Q: What does ML-r2SCAN shifted to the HSE06 gap give for monoclinic MgO4Y2 (C2/m)?
A: The n(589 nm) is 1.89.

Q: What does ML-r2SCAN shifted to the HSE06 gap give for triclinic Bi2N9P3SrZr (P1)?
A: The n(589 nm) is 2.53.

Task: estimate the ML-r2SCAN+U shifted to the HSE06 gap result for cubic Cu2Ga5O16Sc2Y3 (Ia-3d).
Answer: n(589 nm) 1.98

Task: estimate the ML-r2SCAN+rVV10 shifted to the HSE06 gap result for triclinic C13H15ISiO3 (P-1).
Answer: n(589 nm) 1.81